Values estimated by a neural network for known or invented materials (not calculations):

We ran ML-r²SCAN on a neutral germanium-site vacancy (VGe) in tetragonal ZrCu₄GeP₂ in No. 129 (at the Ge-rich extreme) and found that its energy of formation with atoms fixed at their unrelaxed positions is 1.08 eV. When Ba4Ce2Fe2O11 in Pmc21 is calculated with ML-r²SCAN, the total magnetic moment per atom is 0.000 μB per atom. We ran ML-r²SCAN on V4CuMo2Au5 in Cmcm and found that its imaginary part of the interband dielectric function at 1.25 eV is 37.4. When triclinic CsMgZrF₇ in No. 2 is calculated with ML-r²SCAN+U shifted to the HSE06 gap, the Abbe number (νd) is 82.